README: all listed values are machine-learned estimates of what the stated method would give and should not be cited as calculations or measurements. Some random noise has been added.

Density functional theory with ML-predicted r2SCAN puts the interfacial dopant segregation energy for Zn at a site normally held by Si at the interface of SiGe(001) with an overlayer of a-Dy2O3 (remark: an idealized interface; a learned potential made the glass) at -0.1 eV.
Checked the ML-predicted r2SCAN work of separation (relaxed separated slabs minus the joined interface, per unit area, with the impurity on its preferred side) for Ru(0001) deposited over a sheet density of 1.4e15 O atoms per cm² on baddeleyite-structured ZrO2(-111) (remark: not checked against measurements) and got about 0.2 J/m².
For the Cu(111)-on-NaTaO3(010) interface carrying 5.6e14 C atoms per square centimetre (remark: this method failed a lab check: a work of adhesion's change between two substrates), the ML-predicted r²SCAN+rVV10 work of separation is 0.5 J/m².
The ML-predicted HSE06 neutral-pair binding energy for an adsorbed Ta atom next to an adsorbed F atom in WSe2 monolayer is 3.3 eV.
Density functional theory with ML-predicted r2SCAN puts the segregation energy (final minus initial energy as the dopant leaves the semiconductor interior for the best interface site) for Sc at an interstitial site at the LaRh2/SiGe(001) interface (remark: an idealized interface) at -2.2 eV.
We consider the complex formed by a carbon dopant on an oxygen site and interstitial platinum in rutile (TiO$_2$), for which the ML-predicted HSE06 complex binding energy (energy cost of separating the pair) for neutral pair from neutral constituents is 3.02 eV.
For an interface holding C at a dose of 3.7e14 cm^-2 between Pd(001) and SnO2(101) (remark: not checked against measurements), ML-predicted r2SCAN gives the film-substrate work of separation (including relaxation, with the impurity remaining on the surface where it is more stable) as 1.0 J/m².
This section concerns the Ru_i defect at the interface of Si(111) with an overlayer of ErAu (remark: an idealized interface), whose segregation energy per dopant atom in ML-predicted r2SCAN is about -1.05 eV.
Note that the ML-predicted HSE06 binding energy (positive if they attract) (between neutral defects) for Ni_{Ge}-Cr_{Si} in zinc blende Si0.5Ge0.5 (ordered alloy phase) is 0.78 eV.
Note that the ML-predicted HSE06 binding energy (positive if they attract) (between neutral defects) for the (W_{i}–As_{Si}) defect complex in zinc blende SiGe (F-43m, cubic, ordered alloy phase) is 0.0 eV.
The ML-predicted r²SCAN+rVV10 functional places the work of separation for LiAlO2(100) covered first with C impurities at 4.2e14 cm⁻² and then with CoAl(110) (remark: this method failed a lab check: a work of adhesion's change between two substrates) at 0.6 J/m².
Result for Al incorporated on the Ge sublattice complexed with Na incorporated on the Ge sublattice in rutile GeO2, ML-predicted HSE06 level, binding energy for neutral defects (energy cost of separating the pair): -0.38 eV.
What does ML-predicted HSE06 give for the vacancy-dopant cluster binding energy (amount by which the neutral cluster lies below all its isolated neutral parts) of the vacancy-dopant cluster SbN3V in elemental silicon-I? 9.6 eV.
